Properties predicted by machine learning for known or invented materials (not first-principles results).

With ML-HSE06 + SOC, we obtain for the InGaAs (In content 68.75%)/AlSb heterojunction, pseudomorphic on InAs(001) (remark: this method failed a lab check) an electron barrier from the first layer into the second of 1.34 eV.
Calculations on the ZnCdS (Zn content 50%)/AlGaAs (Al content 43.75%) heterojunction, pseudomorphic on GaAs(001) with ML-HSE06 + SOC (remark: this method failed a lab check) yield an electron barrier from the first layer into the second of 0.70 eV.
With ML-HSE06 + SOC, we obtain for In0.3125Ga0.6875N/Al0.25Ga0.75N on GaN(10−10) (remark: this method failed a lab check) an electron barrier from the first layer into the second of 0.99 eV.
Calculations on GaSb/MgS0.0625Se0.5625Te0.375 on InP(001) with ML-HSE06 + SOC (remark: this method failed a lab check) yield an electron barrier from the first layer into the second of 0.18 eV.
Calculations on the SiGe (Ge content 43.75%)/AlGaP (Al content 50%) heterojunction, pseudomorphic on Si₀.₀₃Ge₀.₉₇(001) with ML-HSE06 + SOC (remark: this method failed a lab check) yield an electron barrier from the first layer into the second of 0.14 eV.
With ML-HSE06 + SOC, we obtain for the GaAs₀.₀₆₂₅P₀.₈₁₂₅Sb₀.₁₂₅/AlAsP (P content 87.5%) heterojunction, pseudomorphic on In₀.₃₇₅Ga₀.₆₂₅As(110) (remark: this method failed a lab check) an electron barrier from the first layer into the second of -0.01 eV.
With ML-HSE06 + SOC, we obtain for InAs0.4375P0.5625/In0.625Al0.375As0.8125Sb0.1875 on InP(001) (remark: this method failed a lab check) an electron barrier from the first layer into the second of 0.28 eV.
With ML-HSE06 + SOC, we obtain for the GeSn (Sn content 12.5%)/SiGe (Ge content 59.375%) heterojunction, pseudomorphic on Ge₀.₉Sn₀.₁(001) (remark: this method failed a lab check) an electron barrier from the first layer into the second of -0.11 eV.
Calculations on the SiGe (Ge content 56.25%)/InAsP (P content 62.5%) heterojunction, pseudomorphic on Si₀.₂₅Ge₀.₇₅(001) with ML-HSE06 + SOC (remark: this method failed a lab check) yield an electron barrier from the first layer into the second of -0.16 eV.
With ML-HSE06 + SOC, we obtain for In0.25Al0.125Ga0.625As/Hg0.3125Mg0.6875S on GaAs(110) (remark: this method failed a lab check) an electron barrier from the first layer into the second of -0.27 eV.
Calculations on the AlSb/InP heterojunction, pseudomorphic on GaSb(001) with ML-HSE06 + SOC (remark: this method failed a lab check) yield an electron barrier from the first layer into the second of -0.97 eV.
Calculations on the GaAsSb (Sb content 68.75%)/AlGaSb (Al content 6.25%) heterojunction, pseudomorphic on InAs₀.₈₁₂₅Sb₀.₁₈₇₅(001) with ML-HSE06 + SOC (remark: this method failed a lab check) yield an electron barrier from the first layer into the second of 0.36 eV.
Calculations on the InAsP (P content 68.75%)/AlAs heterojunction, pseudomorphic on GaAs₀.₅P₀.₅(001) with ML-HSE06 + SOC (remark: this method failed a lab check) yield an electron barrier from the first layer into the second of 0.29 eV.
Calculations on the InGaAs (In content 6.25%)/Al₀.₆₈₇₅Ga₀.₃₁₂₅As₀.₆₂₅Sb₀.₃₇₅ heterojunction, pseudomorphic on InP(110) with ML-HSE06 + SOC (remark: this method failed a lab check) yield an electron barrier from the first layer into the second of 0.95 eV.
Calculations on the InAsP (P content 75%)/InGaAs (In content 62.5%) heterojunction, pseudomorphic on GaSb(001) with ML-HSE06 + SOC (remark: this method failed a lab check) yield an electron barrier from the first layer into the second of -0.31 eV.
With ML-HSE06 + SOC, we obtain for the AlGaP (Al content 62.5%)/InGaAs (In content 6.25%) heterojunction, pseudomorphic on AlAs₀.₄₃₇₅P₀.₅₆₂₅(001) (remark: this method failed a lab check) an electron barrier from the first layer into the second of 0.15 eV.